formula, space group, theory, elastic constant (C13) [GPa]
WB (tungsten monoboride), Pnma, ML-r2SCAN, 222
Zr2AlGe, Amm2, ML-r2SCAN, 61
Sr8V6O19, C2, ML-r2SCAN+U, 87
La3Ni2P2N3, I4/mmm, ML-r2SCAN, 97